Estimates for ideal, clean interfaces

Formula  Functional  Remark  Result
P4/nmm CuMnAs(001)/Fd-3m LaRh2(110) junction  estimated r2SCAN+rVV10  -  ideal work of separation (W_sep) 3.21 J/m²
R-3m PdCoO2(0001) on I41md TaP(103)  estimated r2SCAN+rVV10  -  ideal work of separation (W_sep) 4.44 J/m²
Cmcm Zr3AlN(001)/R-3m NaTlO2(10-14) junction  estimated r2SCAN+rVV10  this method failed a lab check: work of separation  ideal work of separation (W_sep) 4.13 J/m²
P4/mmm MnGa(001)/Cmce BaB2Se6(001) junction  estimated r2SCAN+rVV10  this method failed a lab check: work of separation  ideal work of separation (W_sep) 1.92 J/m²
Fm-3m Cu(100)/Fddd TiGe2(001) junction  estimated r2SCAN+rVV10  -  ideal work of separation (W_sep) 2.87 J/m²
P21/c Pt5Se4(001) on Cmcm ScSi(010)  estimated r2SCAN+rVV10  -  ideal work of separation (W_sep) 2.31 J/m²
P6_3/mmc AuSn(10-11)/Fddd TiSi2(001) junction  estimated r2SCAN+rVV10  -  ideal work of separation (W_sep) 2.14 J/m²
Fm-3m Pt(111) on R-3 NiTiO3(0001)  estimated r2SCAN+rVV10  this method failed a lab check: work of separation  ideal work of separation (W_sep) 1.66 J/m²
Cmcm NbB(010)/P-6m2 TaN(11-20) junction  estimated r2SCAN+rVV10  -  ideal work of separation (W_sep) 4 J/m²
P4/nmm SrHCl(001)/Fm-3m TbN(100) junction  estimated r2SCAN+rVV10  -  ideal work of separation (W_sep) 0.3 J/m²
P6/mmm YCu5(11-21)/P-3m1 CaCd2Sb2(01-11) junction  estimated r2SCAN+rVV10  this method failed a lab check: work of separation  ideal work of separation (W_sep) 1.65 J/m²
Pm-3m TiIr3(100)/F-43m ScPdSb(110) junction  estimated r2SCAN+rVV10  this method failed a lab check: work of separation  ideal work of separation (W_sep) 3.45 J/m²
P4/nmm Ta2Se(001) on Fm-3m SnTe(100)  estimated r2SCAN+rVV10  this method failed a lab check: work of separation  ideal work of separation (W_sep) 0.42 J/m²
Pm-3m HoRh(111)/Fm-3m CaO(100) junction  estimated r2SCAN+rVV10  this method failed a lab check: work of separation  ideal work of separation (W_sep) 1.21 J/m²
I4/mcm Co2B(101)/C2/m TaAs2(20-1) junction  estimated r2SCAN+rVV10  -  ideal work of separation (W_sep) 2.78 J/m²
Cc Cu2GeSe3(010)/Pa-3 SrN2O6(110) junction  estimated r2SCAN+rVV10  -  ideal work of separation (W_sep) 0.22 J/m²
P-6m2 NbN(10-10)/Pm-3m SmRh(111) junction  estimated r2SCAN+rVV10  -  ideal work of separation (W_sep) 2.6 J/m²
Fm-3m VN(100)/Fm-3m PbSe(100) junction  estimated r2SCAN+rVV10  this method failed a lab check: work of separation  ideal work of separation (W_sep) 0.68 J/m²
P6_3/mmc Pt2B(0001)/R-3m CuRhO2(10-14) junction  estimated r2SCAN+rVV10  this method failed a lab check: work of separation  ideal work of separation (W_sep) 1.54 J/m²
Fm-3m Au(111)/I4/mcm TlInSe2(100) junction  estimated r2SCAN+rVV10  this method failed a lab check: work of separation  ideal work of separation (W_sep) 0.76 J/m²
Pm-3m TbHg(100)/Immm CsO(010) junction  estimated r2SCAN+rVV10  this method failed a lab check: work of separation  ideal work of separation (W_sep) 2.23 J/m²
P-3m1 Ba5Ta4O15(0001) on Fm-3m CaSe(100)  estimated r2SCAN+rVV10  -  ideal work of separation (W_sep) 0.44 J/m²
Ibam V6Si5(110) on P42/mnm CoGa3(100)  estimated r2SCAN+rVV10  -  ideal work of separation (W_sep) 2.88 J/m²
La-ended La2SiO5(010) (X1 oxyorthosilicate type) with a Ba(110) overlayer  estimated r2SCAN+rVV10  this method failed a lab check: a work of adhesion's change between two substrates  separation work 0.78 J/m²